Surrogate-model predictions

Calculations on the tetragonal Ti5Se4(100)/orthorhombic Pd2B(110) interface with surrogate r2SCAN+rVV10 yield an ideal work of separation (W_sep) of 1.15 J/m^2.

With surrogate r2SCAN+rVV10, we obtain for the cubic trimolybdenum silicide (110)/tetragonal manganese(II) fluoride (100) interface (remark: this method failed a lab check: work of separation) an ideal work of separation (W_sep) of 1.57 J/m^2.

Calculations on the cubic LaRh2(100)/cubic MgAu(110) interface with surrogate r2SCAN+rVV10 yield an ideal work of separation (W_sep) of 2.53 J/m^2.

Calculations on P4132 Ta3Al2C(100) on Pnma NiSi(001) with surrogate r2SCAN+rVV10 yield an ideal work of separation (W_sep) of 3.85 J/m^2.

With surrogate r2SCAN+rVV10, we obtain for the hexagonal magnesium diboride (10-11)/orthorhombic BaAg2(112) interface an ideal work of separation (W_sep) of 1.5 J/m^2.

With surrogate r2SCAN+rVV10, we obtain for Im-3m W(110) on I-42d ZnCN2(110) (remark: this method failed a lab check: work of separation) an ideal work of separation (W_sep) of 1.47 J/m^2.

Calculations on I4/mmm Pt2Si(112) on Fm-3m SnF3(111) with surrogate r2SCAN+rVV10 (remark: this method failed a lab check: work of separation) yield an ideal work of separation (W_sep) of 0.7 J/m^2.

With surrogate r2SCAN+rVV10, we obtain for the iron(110)/vanadium carbide (001) (rock salt type) interface (remark: this method has passed no lab check, and failed one on pairs that react) a separation work of 3.73 J/m^2.